Approximate values: calculated results with some random noise added.

Density functional theory with approximate r2SCAN puts the free energy of solute segregation to grain boundaries for Mg in Pd at 650 K at 0.28 eV.
Applied to a sodium–vacancy defect pair (Na_Sr–Vac_O) in tetragonal strontium titanate (I4/mcm, No. 140) (remark: sensitive to the host's soft mode; the perfect host can distort, which the reference lacks), approximate HSE06 gives the pairing energy for E_F at midgap (> 0 is attractive) as about 0.21 eV.
The metastable ε(-3/-4) − E_v obtained with approximate HSE06 for a barium–tin defect pair (Ba_Hf–Sn_Hf) in monoclinic hafnium oxide (P21/c, No. 14) (remark: some electrons of Ba_Hf–Sn_Hf(-4) may be the host's own; the host may rearrange around Ba_Hf–Sn_Hf(-4)) is about 5.04 eV.
The approximate HSE06 value of the partitioning energy (bulk Al0.25Ga0.75N minus bulk GaN) for substitutional Mg on the Al or Ga site at the Al0.25Ga0.75N/GaN(0001) heterointerface (sheet concentration of 2.85×10¹⁴ atoms/cm²) is 0.14 eV.
If you need the E_c − ε(+2/-2) for C on P's site next to C on P's site in zinc-blende InP (F-43m), approximate HSE06 gives 1.1 eV.
The pairing energy for neutral defects (> 0 is attractive) for an oxygen–vacancy defect pair (O_S–Vac_Mo) in molybdenite (molybdenum disulfide) (P63/mmc, No. 194), according to approximate HSE06, is 0.5 eV.
Approximate HSE06 segregation energy relative to bulk silicon for the lithium interstitial defect at the interface formed by GaP on the (001) face of silicon (sheet concentration of 1.69×10¹⁴ atoms/cm²): about 0.1 eV.
In the case of Al on Si's site next to P on Si's site in 3C-SiC (F-43m), the pairing energy for Al_Si[-1] + P_Si[+1] -> (Al_Si–P_Si)[0] (> 0 is attractive) from approximate HSE06 is 0.2 eV.
The predicted ε(+1/-1) − E_v for F on O's site next to Zr on Si's site in alpha-quartz SiO2 (P3221), using approximate HSE06, is 5.8 eV.
What does approximate dielectric-dependent hybrid+SOC give for the valence band offset (β-AlGaO3 relative to β-Al0.25Ga1.75O3) of β-AlGaO3/β-(Al0.125Ga0.875)2O3, (−201) orientation, at the in-plane lattice constant of β-AlGaO3 (remark: this method failed a lab check: barrier for holes)? -0.17 eV.
The 3D migration barrier for manganese hopping between interstitial positions in gallium phosphide (GaP) (charge state 0, unpaired electrons: 3), according to approximate r2SCAN, is 0.55 eV.
For Mg in place of Ge or Si at the interface of Si0.5Ge0.5 on Ge(001) (1.55×10¹⁴ per cm²) (remark: the alloy is an ordered stand-in), the segregation energy relative to bulk germanium at the approximate r2SCAN level of theory is 0.1 eV.
If approximate r2SCAN is used for potassium hopping between interstitial positions in ordered Hf0.5Zr0.5O2 (Pc, No. 7, ordered ferroelectric, charge state +1), the resulting upper-bound estimate of the three-dimensional migration energy barrier is 2.58 eV.
